Machine-learning estimates, not calculations

| formula | functional | remark | W_sep [J/m2] |
|---|---|---|---|
| NiAl(110) deposited on Zr3O(0001) | estimated r2SCAN+rVV10 | - | 3.81 |
| MoP(10-10) deposited on Zr2Ni(110) | estimated r2SCAN+rVV10 | - | 4.02 |
| Zr(0001) on YTaO4(010) (M′-fergusonite structure) | estimated r2SCAN+rVV10 | this method failed a lab check: a work of adhesion's change between two substrates | 1.7 |
| P63/mmc Mg(0001) on Cmc21 MoP2(010) | estimated r2SCAN+rVV10 | - | 1.61 |